These calculated values have been blurred a little, so none is exact.

As for carbon occupying the arsenic site at the boundary between the Al0.5Ga0.5As layer and the underlying GaAs(001) (1.56×10¹⁴ per cm²), the partition energy in Al0.5Ga0.5As relative to GaAs with approximate r2SCAN comes out at about -0.14 eV.
The short answer is that the approximate HSE06 partition energy in AlAs relative to GaAs for antimony occupying the arsenic site at the boundary between the AlAs layer and the underlying GaAs(001) (1.56×10¹⁴ per cm²) is 0.3 eV.
With approximate r2SCAN, the dopant energy in bulk Ge relative to bulk Si0.25Ge0.75 for Ge on (001)-oriented Si0.25Ge0.75 with Sn occupying Ge or Si lattice sites at the interface (1.59×10¹⁴ per cm²) (remark: the alloy is an ordered stand-in) is 0.07 eV.
Applied to arsenic substituted for germanium or silicon at the interface of Si0.5Ge0.5 grown on Si(111) (1.95×10¹⁴ per cm²) (remark: the alloy is an ordered stand-in), approximate HSE06 gives the partitioning energy (bulk Si0.5Ge0.5 minus bulk Si) as about 0.1 eV.
If you need the E(impurity in Ge) − E(impurity in Si) for substitutional Zn on Ge or Si sites at the Ge/Si(110) interface (1.59×10¹⁴ per cm²), approximate HSE06 gives about -1.04 eV.
According to approximate r2SCAN, the partition energy in AlN relative to GaN for substitutional Si on the Al or Ga site at the AlN/GaN(0001) heterointerface (2.85×10¹⁴ per cm²) equals about 0.72 eV.
Result for arsenic substituted for germanium or silicon at the interface of Si0.5Ge0.5 grown on Si(110) (1.19×10¹⁴ per cm²) (remark: the alloy is an ordered stand-in), approximate HSE06 level, partitioning energy (bulk Si0.5Ge0.5 minus bulk Si): about 0.15 eV.
Result for interstitial copper at the interface of GaAs grown on (110)-oriented germanium (1.46×10¹⁴ per cm²) (remark: another sort of site lies lower), approximate HSE06 level, partitioning energy (bulk GaAs minus bulk Ge): 0.18 eV.
This section concerns Te in place of As at the interface of Al0.25Ga0.75As on GaAs(001) (1.56×10¹⁴ per cm²), whose partition energy in Al0.25Ga0.75As relative to GaAs in approximate r2SCAN is 0.04 eV.
Checked the approximate HSE06 partition energy in Al0.5Ga0.5As relative to GaAs for antimony occupying the arsenic site at the boundary between the Al0.5Ga0.5As layer and the underlying GaAs(001) (1.56×10¹⁴ per cm²) and got about 0.1 eV.
Based on approximate r2SCAN, the E(impurity in Ge) − E(impurity in Si) for the Ge/Si(111) heterojunction with Cu incorporated interstitially at the interface (1.95×10¹⁴ per cm²) (remark: another sort of site lies lower) is estimated at about 0.7 eV.
The entry for lead substituted for germanium or silicon at the interface of Si0.5Ge0.5 grown on Si(110) (1.19×10¹⁴ per cm²) (remark: the alloy is an ordered stand-in) records the approximate r2SCAN partitioning energy (bulk Si0.5Ge0.5 minus bulk Si) as about 0.08 eV.
For the partitioning energy (bulk GaP minus bulk Si) of interstitial oxygen at the interface of GaP grown on (001)-oriented silicon (1.69×10¹⁴ per cm²), approximate HSE06 yields about 1.42 eV.
Turning to oxygen occupying the arsenic site at the boundary between the Al0.5Ga0.5As layer and the underlying GaAs(001) (1.56×10¹⁴ per cm²), the approximate r2SCAN partition energy in Al0.5Ga0.5As relative to GaAs amounts to about -1.11 eV.
Method: approximate r2SCAN; property: partition energy in Al0.25Ga0.75N relative to GaN; structure: phosphorus occupying the nitrogen site at the boundary between the Al0.25Ga0.75N layer and the underlying GaN(0001) (2.85×10¹⁴ per cm²); value: about 0.30 eV.
For B in place of Ga or In at the interface of In0.25Ga0.75As on GaAs(001) (1.56×10¹⁴ per cm²), the partition energy in In0.25Ga0.75As relative to GaAs expected from approximate r2SCAN is about -0.17 eV.
For the E(impurity in Ge) − E(impurity in Si) of the Ge/Si(111) heterojunction with Cl incorporated interstitially at the interface (1.95×10¹⁴ per cm²) (remark: another sort of site lies lower), approximate HSE06 yields -0.2 eV.
For the partition energy in In0.25Ga0.75N relative to GaN of Be in place of Ga or In at the interface of In0.25Ga0.75N on GaN(0001) (2.85×10¹⁴ per cm²), approximate HSE06 yields -0.3 eV.
